Predictions of a model fitted to DFT for materials that may not exist.

| Compound | Symmetry | System | Functional | Remark | Result |
|---|---|---|---|---|---|
| beryllium selenide (BeSe) | P-6m2 | beryllium monovacancy (V_Be), at the chemical potential limit most favorable to the defect | ML-r2SCAN+rVV10 with HSE06 band edges | further charges may be stable | defect formation energy at mid-gap 0.27 eV |
| ordered Hg0.75Zn0.25Te | P-43m | - | ML-DFT (r2SCAN) | - | compression modulus 42.1 GPa |